At the ML-DFT (r2SCAN) level, the (101) surface of Cu4MgO5 [I4/m] (from the bulk band edges) shows an E_vac − E_VBM of 5.0 eV.
According to ML-DFT (r2SCAN), the (001) surface of Ca3Nb2O2(AsO4)4 [P-1] (from the bulk band edges) has an E_vac − E_VBM of 7.9 eV.
At the ML-hybrid DFT (HSE06) level, the (001) surface of Ba3O(OH)2At2 [C2/m] (from the bulk band edges) shows an E_vac − E_VBM of 5.9 eV.
At the ML-hybrid DFT (HSE06) level, the (100) surface of CaGaAlTe4 [P4/nbm] (from the bulk band edges) shows an E_vac − E_VBM of 6.0 eV.
According to ML-hybrid DFT (HSE06), the (110) surface of SrTe2O5 [P-1] (from the bulk band edges) has an E_vac − E_VBM of 6.4 eV.
According to ML-hybrid DFT (HSE06), the (10-1) surface of Ba7Cd2Zn4Hf4O21 [C2/m] (from the bulk band edges) has an E_vac − E_VBM of 5.0 eV.
At the ML-r²SCAN+U level, the (11-20) surface of ordered Fr2Rb0.5Na0.5CrF6 [R-3m] (from the bulk band edges) shows an E_vac − E_VBM of 6.0 eV.
At the ML-hybrid DFT (HSE06) level, the (001) surface of BiTeF [P4/nmm] (from the bulk band edges) shows an E_vac − E_VBM of 5.8 eV.
According to ML-DFT (r2SCAN), the (0001) surface of yttrium oxide chloride [R-3m] (from the bulk band edges) has an E_vac − E_VBM of 7.9 eV.
At the ML-hybrid DFT (HSE06) level, the (11-24) surface of Ba5Al4Ge2O7 [P-31c] (from the bulk band edges) shows an E_vac − E_VBM of 2.7 eV.
According to ML-r²SCAN+U, the (111) surface of CuCoF3 [Pmma] (from the bulk band edges) has an E_vac − E_VBM of 5.3 eV.
According to ML-DFT (r2SCAN), the (31-2) surface of Ho3Hf6Sb12Pt8Au3 [C2/m] (from the bulk band edges) (remark: 4f levels left out) has an E_vac − E_VBM of 4.6 eV.
At the ML-hybrid DFT (HSE06) level, the (10-1) surface of LiRhCl4 [P2/m] (from the bulk band edges) shows an E_vac − E_VBM of 8.0 eV.
At the ML-DFT (r2SCAN) level, the (111) surface of spinel cadmium aluminum selenide (from the bulk band edges) shows an E_vac − E_VBM of 6.1 eV.
At the ML-r²SCAN+rVV10 level, the (001) surface of Cu(O2)F3 [P2/m] (from the bulk band edges) shows an E_vac − E_VBM of 8.1 eV.
At the ML-DFT (r2SCAN) level, the (101) surface of Ca2BaSi2O7 [P-421m] (from the bulk band edges) shows an E_vac − E_VBM of 6.0 eV.
According to ML-hybrid DFT (HSE06), the (31-2) surface of ordered SrSe0.2Te0.8 [C2/m] (from the bulk band edges) has an E_vac − E_VBM of 4.8 eV.
According to ML-hybrid DFT (HSE06), the (001) surface of SrMg3O4 [Cmmm] (from the bulk band edges) has an E_vac − E_VBM of 4.7 eV.
According to ML-r²SCAN+rVV10, the (210) surface of KLiSi10O21 [P2/c] (from the bulk band edges) has an E_vac − E_VBM of 7.6 eV.
According to ML-r²SCAN+rVV10, the (01-12) surface of Ba3Al3As5 [R-3c] (from the bulk band edges) has an E_vac − E_VBM of 4.0 eV.
At the ML-r²SCAN+rVV10 level, the (001) surface of SnP2O3Br8 [Cmcm] (from the bulk band edges) shows an E_vac − E_VBM of 6.8 eV.
At the ML-r²SCAN+rVV10 level, the (001) surface of BaSn2F6 [P-1] (from the bulk band edges) shows an E_vac − E_VBM of 5.9 eV.
According to ML-hybrid DFT (HSE06), the (025) surface of Th2PN2H [Cmcm] (from the bulk band edges) has an E_vac − E_VBM of 4.1 eV.
According to ML-DFT (r2SCAN), the (10-10) surface of Ba3MgRu2O9 [P63/mmc] (from the bulk band edges) has an E_vac − E_VBM of 3.7 eV.